Estimated by a model fitted to DFT

film of CdTe(100) [F-43m] on AgScO2(01-12) [R-3m]
functional: ML-estimated r2SCAN+rVV10
W_sep: 0.62 J/m2

film of ZrB2(10-11) [P6/mmm] on AlP(110) [F-43m]
functional: ML-estimated r2SCAN+rVV10
remark: this method failed a lab check: work of separation
W_sep: 1.89 J/m2

film of Cu(111) [Fm-3m] on CuMnAs(001) [P4/nmm]
functional: ML-estimated r2SCAN+rVV10
W_sep: 3.21 J/m2

interface between Nb(110) and rock salt-structured ZrN(110)
functional: ML-estimated r2SCAN+rVV10
remark: this method has passed no lab check, and failed one on pairs that react
W_sep: 3.83 J/m2

film of IrGe(101) [Pnma] on LuRh2(111) [Fd-3m]
functional: ML-estimated r2SCAN+rVV10
W_sep: 3.68 J/m2

film of Sn(100) [I4_1/amd] on HfS2(0001) [P-3m1]
functional: ML-estimated r2SCAN+rVV10
remark: this method failed a lab check: work of separation
W_sep: 0.48 J/m2

film of PdSi(111) [Pnma] on HfN(100) [Fm-3m]
functional: ML-estimated r2SCAN+rVV10
W_sep: 2.2 J/m2

film of InPS4(100) [I-4] on Te2O5(100) [P2_1]
functional: ML-estimated r2SCAN+rVV10
W_sep: 0.82 J/m2